Surrogate-model predictions

ML-predicted HSE06 run on bixbyite In2O3, nearest-neighbor pair of S at an O site and Hf in place of one In atom finished: energy gain upon Hf_In(+1) + S_O(+6) → Hf_In–S_O(+7) = -1.72 eV
ML-predicted HSE06 run on wurtzite ZnO, C_Zn-Fe_i pair finished: binding energy (positive if they attract) (between neutral defects) = 1.98 eV
ML-HSE06 run on monoclinic ZrO2, one Fe atom in an interstitial position in the first coordination shell of the Se_O substitutional defect finished: pair binding energy (Se_O(0) + Fe_i(-1) → Se_O–Fe_i(-1)) = 0.48 eV
ML-HSE06 run on ceria (CeO2) (space group Fm-3m), K at a site normally held by Ce next to an interstitial N atom finished: binding energy (positive if they attract) (K_Ce(0) + N_i(+3) → K_Ce–N_i(+3)) = 1.88 eV
ML-predicted HSE06 run on polar orthorhombic HfO2, boron on the hafnium site paired with an iron interstitial finished: binding energy (positive if they attract) (between neutral defects) = 4.11 eV
ML-HSE06 run on zinc-blende SiGe (space group F-43m), Sb substituting for Si beside S in place of one Ge atom, an ordered alloy finished: binding energy of the +1 complex = 1.05 eV
ML-HSE06 run on HfZrO4 (space group Pc), first-neighbour pair formed by an extra O atom between lattice sites and an interstitial Cu atom, an ordered alloy finished: binding energy of the -3 complex = 0.42 eV
ML-predicted HSE06 run on zinc-blende CdTe (space group F-43m), As on Te's site next to interstitial Cl finished: complex binding energy with E_F at the conduction band's bottom = -0.14 eV
surrogate HSE06 run on 4H-SiC, Ga_Si-N_i complex finished: neutral complex dissociation energy = 1.59 eV
ML-predicted HSE06 run on β-Ga2O3, Sb_Ga-Zr_Ga pair finished: complex binding energy, Sb_Ga(+2) + Zr_Ga(+1) → Sb_Ga–Zr_Ga(+3) = -0.65 eV
surrogate HSE06 run on diamond-cubic Ge (space group Fd-3m), Te_Ge-F_i pair finished: binding energy (positive if they attract) (Fermi level at mid-gap) = 0.79 eV
ML-HSE06 run on α-GaN, complex of an Ag atom occupying a Ga site and As on the N site finished: binding energy with pair and constituents neutral = 1.29 eV